Estimates for ideal, clean interfaces

Compound; Functional; Remark; Work of separation [J/m^2]
Zr3Te(110)/ThTe(110) interface; estimated r2SCAN+rVV10; -; 2.35
Pm-3m YPd3(110) on P4/mbm V3B2(201); estimated r2SCAN+rVV10; -; 4
AgAlSe2(101)/CuGaTe2(110) interface; estimated r2SCAN+rVV10; -; 0.31
Ir2Si(001)/NiSi3P4(101) interface; estimated r2SCAN+rVV10; this method failed a lab check: work of separation; 3.32
Ni2In3(10-10)/In(001) interface; estimated r2SCAN+rVV10; -; 2.08
I4/mmm NbGa3(112) on P42/mnm MgF2(100); estimated r2SCAN+rVV10; this method failed a lab check: work of separation; 0.38
I4/m Nb21S8(100) on I4/mmm Sr4As2O(001); estimated r2SCAN+rVV10; this method failed a lab check: work of separation; 1.14
P6222 NbGe2(0001) on P41212 SiO2(101); estimated r2SCAN+rVV10; this method failed a lab check: work of separation; 2.39
Pd2Si(0001)/PrMg2(111) interface; estimated r2SCAN+rVV10; -; 3.06
β-Co(110)/YRh2(100) interface; estimated r2SCAN+rVV10; -; 3.17
ZrGe(001)/BaNbO3(110) interface; estimated r2SCAN+rVV10; -; 1.25
LaMg3(100)/Ge2ON2(110) interface; estimated r2SCAN+rVV10; this method failed a lab check: work of separation; 3.17
I4/mcm SrS2(100) on P-3m1 La2O2Se(01-11); estimated r2SCAN+rVV10; -; 0.76
Fdd2 Y3Ge5(010) on P63/mmc Pm(0001); estimated r2SCAN+rVV10; -; 2.14
In(101)/YB6(110) interface; estimated r2SCAN+rVV10; -; 1.6
P63/mmc Cd(0001) on P63/mcm Zr5Si3(0001); estimated r2SCAN+rVV10; -; 2.34
body-centered cubic W(100)/Ba4As2O(001) interface; estimated r2SCAN+rVV10; this method failed a lab check: work of separation; 1.73
Ti2GaN(0001)/Cr(100) interface; estimated r2SCAN+rVV10; -; 3.62
Pd2B(010)/ScB2(0001) interface; estimated r2SCAN+rVV10; -; 3.54
Cu(110)/V(110) interface; estimated r2SCAN+rVV10; -; 3.98
bismite-type Bi2O3(−101)–Rh(001) interface; estimated r2SCAN+rVV10; this method failed a lab check: a work of adhesion's change between two substrates; 1.48
Immm K2PtS2(011) on F-43m InSb(110); estimated r2SCAN+rVV10; -; 0.24
WSe2(0001)/Tl2PtCl6(111) interface; estimated r2SCAN+rVV10; -; 0.33
Pm-3m NbRh3(100) on P63mc MgTe(11-20); estimated r2SCAN+rVV10; this method failed a lab check: work of separation; 2.18
P6/mmm NbAu2(10-10) on I41/amd TiO2(101); estimated r2SCAN+rVV10; this method failed a lab check: work of separation; 2.33
Nb(110)/Nb2B3(010) interface; estimated r2SCAN+rVV10; -; 4.12
NbPd3(112)/MnAl(201) interface; estimated r2SCAN+rVV10; -; 3.57
Fm-3m ScB12(110) on P-3m1 Ta2C(0001); estimated r2SCAN+rVV10; -; 5.15
C2/m Lu2Si2O7(110) on P-3m1 Cs2PtC2(11-20); estimated r2SCAN+rVV10; -; 0.61
I-42m V3S(110) on Cmcm Nb2B3(111); estimated r2SCAN+rVV10; -; 3.98
Ca-terminated orthorhombic perovskite-type CaZrO3(010)–RuAl(110) interface; estimated r2SCAN+rVV10; this method failed a lab check: a work of adhesion's change between two substrates; 1.17
TiAl(101)/CuAl2(110) interface; estimated r2SCAN+rVV10; -; 3.14